Si3P4 [#220], temp. 300 K; ML-r²SCAN; lattice contribution to the thermal conductivity: 34.5 W/mK
FeCl2 (iron dichloride) [#62], temp. 300 K; ML-r2SCAN+rVV10; lattice contribution to the thermal conductivity: 2.95 W/mK